According to ML-r2SCAN with HSE06 band edges, antisite As on the K sublattice in potassium lithium arsenide KLi2As (space group Pmmn, orthorhombic) (remark: further charges may be stable) has an Ec − ε(1+/0) of 1.20 eV.